In place of calculations or measurements, all entries below give a machine-learned model's estimate of what the named method would yield. Some random noise has been added.

We consider the nearest-neighbour configuration of a single Zr atom replacing Te and the V_Mo defect in monolayer MoTe2, for which the ML-predicted HSE06 binding energy (energy released when two neutral defects form a neutral pair) is about 3.5 eV.
For C substituting for O adjacent to a single Na interstitial in HfO2 (P21/c) (remark: all defects neutral), we find the ML-predicted HSE06 defect-pair binding energy to be about 3.6 eV.
For AlN (P63mc) containing the Li-on-Al substitution and an extra H atom between lattice sites as nearest neighbours, the binding energy (drop in energy from two distant neutral defects to one neutral pair) expected from ML-predicted HSE06 is 5.0 eV.
For Na occupying one B site immediately neighbouring one Ru atom in an interstitial position in BN (P63/mmc), the pair dissociation energy (energy needed to split the neutral pair into isolated neutral defects) expected from ML-predicted HSE06 is about 7.02 eV.
What does ML-predicted HSE06 give for the defect binding energy (pair and separate parts all uncharged, positive means bound) of a single O interstitial paired with H occupying one O site at nearest-neighbour distance in quartz-type GeO2? 4.6 eV.
ML-predicted HSE06 predicts the pair stabilization energy (energy saved by combining two neutral defects into a neutral complex) for a single P atom replacing In immediately neighbouring substitutional H on the As site in InGaAs2 (P-4m2) to be 1.34 eV.
Note on vanadium occupying one Al site adjacent to the Y_Al substitutional defect in wurtzite AlN: pair binding energy (neutral charge states, negative if unbound) with ML-predicted HSE06 is 0.8 eV.
The value we adopt for the ML-predicted HSE06 defect binding energy (pair and separate parts all uncharged, positive means bound) of anatase TiO2 with the H_O substitutional defect sitting right next to the As_O substitutional defect is -0.04 eV.
For an interstitial Pt atom in the first coordination shell of the Sc interstitial in litharge-type SnO, we find the ML-predicted HSE06 pair binding strength (energy by which the neutral pair lies below its separate neutral constituents) to be about 1.59 eV.
In the case of the C interstitial as a nearest neighbour of one H atom in place of a host Se atom in zinc-blende ZnSe, the binding energy (neutral pair relative to its separate neutral parts, positive if bound) from ML-predicted HSE06 is 3.54 eV.
The short answer is that the ML-predicted HSE06 defect binding energy (pair and separate parts all uncharged, positive means bound) for a pair of adjacent defects in bulk hexagonal BN comprising B at an interstitial site and interstitial Fe is 3.3 eV.
